Rough figures, taken from calculations and perturbed at random.

The approximate HSE06 with spin–orbit coupling value of the ΔE_c (Si0.875Sn0.125 relative to Si0.5Ge0.5) for the Ge0.5Si0.5–Sn0.125Si0.875 heterointerface on a (001) Si0.5Ge0.5 substrate is about -0.11 eV.
Evaluating the shift in the Schottky barrier for electrons for the tin impurity occupying silicon site 3 in plane 5, surrounded by 4 Si, at an amorphous Ni0.50Si0.50 contact on silicon (sample 4) with approximate HSE06 with spin–orbit coupling gives about 0.0 eV.
The dopant energy difference (Si0.5Ge0.5 interior minus Si interior) for B replacing Ge or Si at the interface between Si0.5Ge0.5 and the Si(111) substrate (1.95·10¹⁴ at./cm²) (remark: the alloy is an ordered stand-in), according to approximate DFT-r2SCAN, is about -0.4 eV.
In the case of a pair made of a Hf-for-Al substitution and a F-for-O substitution in theta-Al2O3, the lowest calculated energy vs. the NN pair (charge +2, separation 4.2 Å) from approximate DFT-r2SCAN is -0.52 eV.
We consider the Ga0.875Al0.125As–Ga0.5In0.5P heterointerface on a (001) GaAs substrate, for which the approximate HSE06 with spin–orbit coupling ΔE_c (In0.5Ga0.5P relative to Al0.125Ga0.875As) is about 0.0 eV.
